Surrogate-model predictions

Calculations on vacancy-mediated Br diffusion in CaF2 (Fm-3m) (fluorite-type, on F's site, paired with a vacancy of F, charge +1) with surrogate HSE06 yield a hopping barrier for long-range diffusion of 1.85 eV.